ML estimates for real and hypothetical materials (not first-principles results)

compound; theory; remark; conduction band offset ΔEc (positive if lower in the first layer) [eV]
Sr0.5Pb0.5Zr0.75Hf0.25O3–LaInO3 heterointerface (substrate: SrTiO3(001)); an ML model of a dielectric-dependent hybrid+SOC; this method failed a lab check; 0.38